Surrogate-model predictions

formula; symmetry; system; method; binding energy for neutral pair from neutral constituents (> 0 is attractive) [eV]
4H-SiC; P63mc; Ag on C's site next to Ga on Si's site; estimated HSE06; 1.86
m-HfO₂; -; Al–Sr complex (Al_Hf–Sr_Hf); ML-estimated HSE06; 1.73